* Na2ZnGeO4 (space group I-4), (102) facet: ML-r2SCAN+U surface energy σ 0.9 J/m²
* V3Ge in contact with SiGe(110): ML-r2SCAN with HSE06 band edges (remark: this method failed a lab check) n-SBH 0.6 eV